At the ML-HSE06+SOC level, the junction between AlAs and AlGaP (Al content 81.25%) on a (001) InP substrate (remark: this method failed a lab check) shows a hole barrier from the first layer into the second of 0.12 eV. According to ML-HSE06+SOC, In0.5625Ga0.4375As0.8125Sb0.1875/In0.1875Al0.5Ga0.3125As0.25Sb0.75 on GaAs(001) (remark: this method failed a lab check) has a hole barrier from the first layer into the second of -0.28 eV. According to ML-HSE06+SOC, In0.9375Ga0.0625As/In0.3125Ga0.6875As on GaSb(001) (remark: this method failed a lab check) has a hole barrier from the first layer into the second of -0.22 eV. At the ML-HSE06+SOC level, Al0.25Ga0.75As/Cd0.3125Mg0.6875S on InP(001) (remark: this method failed a lab check) shows a hole barrier from the first layer into the second of 1.98 eV.